Estimates for ideal, clean interfaces

| Formula | Method | Remark | Work of separation [J/m^2] |
|---|---|---|---|
| I41/a ZrGeO4(112) on I41/amd ZrSiO4(100) | ML-estimated r²SCAN+rVV10 | - | 1.77 |
| P4/mmm FePt(001) on Pnma Ni2Si(101) | ML-estimated r²SCAN+rVV10 | - | 4.4 |
| Fm-3m Au(111) on Fm-3m TbN(100) | ML-estimated r²SCAN+rVV10 | this method failed a lab check: work of separation | 1.61 |
| AgYTe2 (100) [P-421m] with a LiTl (110) [Pm-3m] overlayer | ML-estimated r²SCAN+rVV10 | this method failed a lab check: work of separation | 0.8 |
| NiSi (111) [Pnma] with a Ni2B (101) [I4/mcm] overlayer | ML-estimated r²SCAN+rVV10 | - | 4 |
| LiC (101) [Immm] with a Lu2Si2O7 (110) [C2/m] overlayer | ML-estimated r²SCAN+rVV10 | - | 0.83 |
| Fe (110) on Sr-ended orthorhombic perovskite-type SrHfO3 (101) | ML-estimated r²SCAN+rVV10 | this method failed a lab check: a work of adhesion's change between two substrates | 1.19 |
| Pnma NiSi(011) on P-6m2 NbN(10-10) | ML-estimated r²SCAN+rVV10 | - | 2.04 |
| Mg3NF3 (100) [Pm-3m] with a CuAl (001) [C2/m] overlayer | ML-estimated r²SCAN+rVV10 | this method failed a lab check: work of separation | 1.34 |
| NaTmS2 (0001) [R-3m] with a Si (111) [Fd-3m] overlayer | ML-estimated r²SCAN+rVV10 | - | 0.93 |
| Ba2BiSbO6 (11-20) [R-3] with a Gd2BiO2 (103) [I4/mmm] overlayer | ML-estimated r²SCAN+rVV10 | this method failed a lab check: work of separation | 1.33 |
| Nd2O2Te (103) [I4/mmm] with a Mg (10-11) [P63/mmc] overlayer | ML-estimated r²SCAN+rVV10 | this method failed a lab check: work of separation | 0.82 |
| Fe (110) on C-ended ζ-Fe2N-type W2C (110) | ML-estimated r²SCAN+rVV10 | this method has passed no lab check, and failed one on pairs that react | 3.73 |
| Bi2Ti4O11 (100) [C2/c] with a TbMg (100) [Pm-3m] overlayer | ML-estimated r²SCAN+rVV10 | this method failed a lab check: work of separation | 2.96 |
| NiCl2 (0001) [R-3m] with a Bi2O2Se (101) [I4/mmm] overlayer | ML-estimated r²SCAN+rVV10 | - | 0.29 |
| CaCO3 (10-14) [R-3c] with a ScGe (001) [Cmcm] overlayer | ML-estimated r²SCAN+rVV10 | this method failed a lab check: work of separation | 1.17 |
| Al (111) on TaN (001) (rock salt type) | ML-estimated r²SCAN+rVV10 | this method has passed no lab check, and failed one on pairs that react | 2.08 |
| Ba2PdF6 (100) [Cmce] with a LaOF (001) [P4/nmm] overlayer | ML-estimated r²SCAN+rVV10 | - | 1.43 |
| SiO2 (10-10) [P3221] with a MgCu2 (110) [Fd-3m] overlayer | ML-estimated r²SCAN+rVV10 | this method failed a lab check: work of separation | 2.49 |
| Pnma Ni2Ge(100) on P63/mmc Ti(10-10) | ML-estimated r²SCAN+rVV10 | - | 4.06 |
| GeTe (111) [Fm-3m] with an AlInAs2 (100) [P-4m2] [zincblende (110)] overlayer | ML-estimated r²SCAN+rVV10 | - | 0.55 |
| Cr (100) [Im-3m] with a Co2MnAl (111) [Fm-3m] overlayer | ML-estimated r²SCAN+rVV10 | - | 4.38 |
| I4/mcm Zr2Si(001) on Pnma CaSc2O4(001) | ML-estimated r²SCAN+rVV10 | this method failed a lab check: work of separation | 2.04 |
| P6/mmm MgB2(10-11) on P-43m Cu3TaS4(110) | ML-estimated r²SCAN+rVV10 | this method failed a lab check: work of separation | 1.18 |